Crystal & Theory & Remark & Barrier height Φ$_{Bp}$ [eV] \\
\hline
PbS(100) covered by Cu(100) & ML-r2SCAN+rVV10 with HSE06 band edges & this method failed a lab check & 0.64 \\
PtGeSe(010) covered by NbSe$_{2}$(0001) & ML-r2SCAN+rVV10 with HSE06 band edges & this method failed a lab check & 0.50 \\
Ba$_{2}$ZnAs$_{2}$(010) covered by Na(110) & ML-r2SCAN+rVV10 with HSE06 band edges & this method failed a lab check & 0.91 \\
Fd-3m LiGa(111) on Fm-3m MgO(100), fit 2 & ML-r2SCAN+rVV10 with HSE06 band edges & this method failed a lab check & 4.04 \\
Sr$_{3}$BiN(110) covered by Rh(100) & ML-r2SCAN+rVV10 with HSE06 band edges & this method failed a lab check & 0.00 \\
ScF$_{3}$(100) covered by NbAs$_{2}$(20$\bar{1}$) & ML-r2SCAN+rVV10 with HSE06 band edges & this method failed a lab check & 6.45 \\
NaO(10$\bar{1}$0) covered by PdTe(10$\bar{1}$0) & ML-r2SCAN+rVV10 with HSE06 band edges & this method failed a lab check & 1.55 \\
BaGeF$_{6}$(10$\bar{1}$0) covered by Al(111) & ML-r2SCAN+rVV10 with HSE06 band edges & this method failed a lab check & 7.21 \\
rhombohedral Al$_{2}$O$_{3}$(0001) covered by WB$_{2}$(0001), fit 3 & ML-r2SCAN+rVV10 with HSE06 band edges & this method failed a lab check & 4.31 \\
Ba$_{3}$In$_{2}$O$_{6}$(001) covered by LaH$_{2}$(110) & ML-r2SCAN+rVV10 with HSE06 band edges & this method failed a lab check & 2.44 \\
BaS(100) covered by Pt$_{5}$Se$_{4}$(001) & ML-r2SCAN+rVV10 with HSE06 band edges & this method failed a lab check & 1.28 \\
Fm-3m Ir(111) on P-3m1 CaCd2Sb2(0001) & ML-r2SCAN+rVV10 with HSE06 band edges & this method failed a lab check & 0.31 \\
tetragonal ZrO$_{2}$(001) covered by TiRe(100), fit 4 & ML-r2SCAN+rVV10 with HSE06 band edges & this method failed a lab check & 4.57 \\
tetragonal BaTiO$_{3}$(110) covered by Hf(10$\bar{1}$1) & ML-r2SCAN+rVV10 with HSE06 band edges & this method failed a lab check & 3.33 \\
HgCdO$_{2}$(11$\bar{1}$) covered by NiMnSb(110) & ML-r2SCAN+rVV10 with HSE06 band edges & this method failed a lab check & 1.74 \\
ZnTe(110) covered by Hf$_{5}$Ge$_{3}$(10$\bar{1}$0) & ML-r2SCAN+rVV10 with HSE06 band edges & this method failed a lab check & 1.20 \\
cubic Pr$_{2}$O$_{3}$(110) covered by HfN(100) & ML-r2SCAN+rVV10 with HSE06 band edges & this method failed a lab check; 4f levels left out & 4.39 \\
CaAgP(10$\bar{1}$0) covered by MoN(10$\bar{1}$0) & ML-r2SCAN+rVV10 with HSE06 band edges & this method failed a lab check & 0.05 \\
Im-3m V(110) on R-3m Ti3N4(0001) & ML-r2SCAN+rVV10 with HSE06 band edges & this method failed a lab check & 1.40 \\
Gd$_{2}$O$_{3}$(110) covered by Mo$_{2}$N(101) & ML-r2SCAN+rVV10 with HSE06 band edges & this method failed a lab check; 4f levels left out & 4.02 \\
CsCuO(100) covered by RuO$_{2}$(110) & ML-r2SCAN+rVV10 with HSE06 band edges & this method failed a lab check & 0.52 \\
P42/mnm RuO2(100) on R-3c Fe2O3(0001) & ML-r2SCAN+rVV10 with HSE06 band edges & this method failed a lab check & 1.22 \\
Ba$_{5}$Nb$_{4}$O$_{15}$(0001) covered by TiTe$_{2}$(0001) & ML-r2SCAN+rVV10 with HSE06 band edges & this method failed a lab check & 1.43 \\
Bi$_{2}$SiO$_{5}$(110) covered by Mo$_{2}$GaC(10$\bar{1}$0) & ML-r2SCAN+rVV10 with HSE06 band edges & this method failed a lab check & 2.82 \\